compound & symmetry & system & functional & result \\
\hline
Nb4Fe4Sn7 & I4/mmm & (100) surface & ML-r²SCAN & DFT-r2SCAN CO adsorption energy -2.15 eV \\
Po$_{2}$IrAl & P6$_{3}$/mmc, hexagonal & (0001) surface & ML-RPBE & RPBE adsorption energy of C 4.21 eV \\
Pr4Y11S22 & C2/m & (100) surface & ML-RPBE & RPBE adsorption energy of C 3.68 eV \\
Ti5Fe4Ni & P4/mmm & (110) surface & ML-r²SCAN & DFT-r2SCAN NH$_{3}$ adsorption energy -1.21 eV \\
Mg4Ag11Be & P4mm & (001) surface & an ML model of the study of adsorption in HSE06 (starting from r2SCAN's structures) & HSE06-calculated sulfur adsorption energy ΔE_S -1.17 eV \\
ZrMo$_{2}$La$_{4}$ & I4/mmm, tetragonal & (101) surface & ML-RPBE & DFT-RPBE CO adsorption energy -2.53 eV \\
Li$_{3}$B$_{39}$C$_{5}$ & C2/m, monoclinic & (111) surface & an ML model of the study of adsorption in HSE06 (starting from r2SCAN's structures) & HSE06-calculated oxygen adsorption energy ΔE_O -1.39 eV \\
DyNbO$_{4}$ & R-3c, rhombohedral & (10-14) surface & ML-r²SCAN & DFT-r2SCAN OOH adsorption energy 4.27 eV \\